Surrogate-model predictions

Mo_Hf-Ta_Hf in o-hafnium(IV) oxide (space group Pca21, orthorhombic) was studied in ML-predicted HSE06 (remark: shallow levels aren't counted), where its transition level below conduction band (+1/0) equals 1.74 eV.
B_i diffusion in diamond-cubic carbon (space group Fd-3m, cubic) (q = -2) was studied in estimated HSE06, where its migration barrier equals 2.95 eV.
Within surrogate HSE06, Hf_Al-C_i in w-aluminium nitride (remark: shallow levels aren't counted) is found to have a transition level above valence band (0/-1) of 3.19 eV.
Hf on Zr's site next to N on O's site in HfZrO4 (space group Pc) (an ordered alloy) was studied in estimated HSE06 (remark: shallow levels aren't counted), where its transition level above valence band (-1/-3) equals 5.52 eV.
Within ML-estimated HSE06, Be on Si's site next to Be on Si's site in α-quartz SiO2 (space group P3221) is found to have a binding energy (positive if they attract) (Be_Si(0) + Be_Si(+1) → Be_Si–Be_Si(+1)) of 2.29 eV.
Si on La's site next to Zn on La's site in rhombohedral LaAlO3 (space group R-3c) was studied in estimated HSE06 (remark: shallow levels aren't counted), where its transition level above valence band (-2/-4) equals 5.11 eV.
O on N's site next to W on Ga's site in wurtzite GaN (space group P63mc) was studied in ML-estimated HSE06, where its binding energy (positive if they attract) (Fermi level at mid-gap) equals -0.75 eV.
Within surrogate HSE06, Mg_Al-S_O in α-aluminum(III) oxide is found to have a binding energy (positive if they attract) (Mg_Al(-1) + S_O(+2) → Mg_Al–S_O(+1)) of 1.28 eV.
B_Ga-N_O in beta-gallium sesquioxide was studied in ML-predicted HSE06, where its binding energy (positive if they attract) (Fermi level at the host's own trapped hole's level) equals 1.88 eV.
Se_Si-Cu_i in c-elemental silicon was studied in ML-HSE06, where its binding energy (positive if they attract) (Se_Si(+1) + Cu_i(+1) → Se_Si–Cu_i(+2)) equals -0.14 eV.
Ga_Zr-O_i in monoclinic zirconium(IV) oxide (space group P21/c, monoclinic) was studied in estimated HSE06, where its binding energy (positive if they attract) (Ga_Zr(-1) + O_i(0) → Ga_Zr–O_i(-1)) equals 0.44 eV.
Within estimated HSE06, O_P-Cu_i in zinc-blende indium monophosphide (space group F-43m, cubic) is found to have a binding energy (positive if they attract) (between neutral defects) of 0.67 eV.